Estimates from a network trained on simulations for materials that may not exist.

ML-r2SCAN run on yttrium (Y) (Fm-3m), dilute solid solution of molybdenum finished: enthalpy of dissolution of the solute from its elemental form = 1.44 eV